Estimated by a model fitted to DFT

Task: estimate the surrogate HSE06 result for substitutional F on the O site as a nearest neighbour of Nb substituting for Hf in HfO2 (Pca21).
Answer: E_B (neutral) 1.42 eV

Task: estimate the ML-HSE06 result for one Cu atom in an interstitial position with a single Cu interstitial as its nearest neighbour in wurtzite GaN (P63mc).
Answer: E_B (neutral) 1.43 eV

Task: estimate the surrogate HSE06 result for the C_i defect paired with interstitial Cl at nearest-neighbour distance in monoclinic ZrO2 (P21/c).
Answer: binding energy (positive if they attract) (between neutral defects) 0.84 eV

Q: What does ML-predicted HSE06 give for P on O's site next to Zn on Ga's site in beta-Ga2O3 (C2/m)?
A: The complex binding energy with E_F at mid-gap is 1.14 eV.

Q: What does ML-estimated HSE06 give for the Te_Si-Li_i complex in silicon?
A: The binding energy evaluated at the valence band's top is -0.74 eV.

Q: What does ML-HSE06 give for Nb on Si's site next to interstitial Cu in α-quartz SiO2 (P3221)?
A: The binding energy evaluated at the conduction band's bottom is 0.29 eV.

Q: What does surrogate HSE06 give for the Ag_Si substitutional defect adjacent to a single Ta atom replacing C in 4H-SiC?
A: The pair binding energy for a Fermi level at the valence band's top is 1.87 eV.

Q: What does ML-predicted HSE06 give for the Si_C-N_i complex in diamond?
A: The stabilization energy of the pair in Si_C(0) + N_i(+1) → Si_C–N_i(+1) is 0.74 eV.

Task: estimate the ML-predicted HSE06 result for a single Sc atom replacing Al as a nearest neighbour of the Ga-on-Al substitution in α-Al2O3.
Answer: binding energy (positive if they attract) (Ga_Al(0) + Sc_Al(+1) → Ga_Al–Sc_Al(+1)) 0.08 eV